Estimates, from a fitted model

For each compound: ML-estimated enthalpy of formation [eV atom⁻¹]; ML-estimated total thermal conductivity [W/m·K]
BrCl₃Hg₅Se₃ | -0.56 0.320
neodymium silver fluoride NdAgF₄ | -3.25 1.32
GaO₃Sb | -1.83 5.3
erbium zinc arsenide ErZn₉As₇ | -0.41 2.12
NaAuBr4 | -0.74 0.54
P63/mmc Ti5Ni2 | -0.25 5.5
SSi₂ | -0.38 17.3
Eu₁₃Al₁₄ intermetallic | -0.41 5.5
SiH4SeS2O12 | -1.47 1.44
RbSr₁.₉₇Ca₀.₀₃Nb₃O₁₀ | -3.04 1.69
ReHO4 | -1.43 2.61
SrAlCH₂O₅ | -2.27 1.81
potassium iron oxide K₄FeO₃ | -1.50 2.01
zinc phosphide ZnP | -0.30 3.11
thallium potassium telluride TlK₉Te₅ | -1.10 0.86
Fd-3m Gd2Ir2S7 | -1.30 3.92